Rough figures, taken from calculations and perturbed at random.

The approximate DFT (r2SCAN) vacancy formation energy E$_{f}$ for V$_\text{W}$-mediated Ge$_\text{W}$ diffusion in bcc wolfram (Im$\bar{3}$m) is 3.8 eV.
Question: For As on Si's site next to P on Si's site in α-quartz SiO2 (P3221) (remark: the host may rearrange around As_Si–P_Si(0)), what is the binding energy (energy cost of separating the pair) for neutral pair from neutral constituents in approximate hybrid DFT (HSE06)? Answer: 3.73 eV.
Approximate r2SCAN+rVV10 puts the unrelaxed separation energy per unit area for monolayer SnSe2 on TaSe2 at about 0.0 J/m^2.
Question: For PtSeS on Mo0.75W0.25S2 (remark: this method failed a lab check: barrier for holes), what is the valence band offset of Mo$_{0.75}$W$_{0.25}$S$_{2}$ with respect to PtSeS in approximate r2SCAN+rVV10 with HSE06 band edges? Answer: about 0.48 eV.
System: a ZrS$_{3}$/GaSe van der Waals heterostructure; functional: approximate r2SCAN+rVV10 with HSE06 band edges; conduction band offset of ZrS$_{3}$ with respect to GaSe: about -1.02 eV.
System: Ca on Al's site next to Zn on Al's site in wurtzite AlN (P63mc); functional: approximate DFT (r2SCAN); E$_{rel}$ (lowest found at r = 4.37 Å, q = -2, zero at the nearest pair): about -0.22 eV.
The predicted binding energy (energy cost of separating the pair) for neutral pair from neutral constituents for the Cu$_\text{i}$–Ga$_\text{Si}$ pair in diamond cubic elemental silicon (Fd$\bar{3}$m), using approximate hybrid DFT (HSE06), is 1.9 eV.
If approximate hybrid DFT (HSE06) is used for N on O's site next to Sr on Zr's site in monoclinic ZrO2 (P21/c) (remark: N_O–Sr_Zr(+5) may not be converged; the host may rearrange around Sr_Zr(0)), the resulting binding energy (energy cost of separating the pair) for N$_\text{O}^{•••••}$ + Sr$_\text{Zr}^{×}$ ⇌ (N$_\text{O}$-Sr$_\text{Zr}$)$^{•••••}$ is 0.84 eV.
Question: For the sulfur impurity in a cavity of the amorphous Hf$_{0.50}$Si$_{0.50}$ overlayer at its contact with the silicon substrate (site 3, neighbouring 1 Hf and 5 Si, sample 4), what is the change in electron barrier height (ΔΦ$_{B}$,n) in approximate r2SCAN (Ansatz, on VASP's structure, k points: 4, spin orbit: False)? Answer: 0.01 eV.
For reference, the approximate DFT (r2SCAN) ΔE$_{m}$ for 3D migration for K migration by the interstitial mechanism in Si (Fd-3m, diamond-cubic, charge +1) is about 1.44 eV.
If approximate DFT (r2SCAN) is used for rhenium in molybdenum at 600 K, the resulting most negative segregation energy is about -0.4 eV.
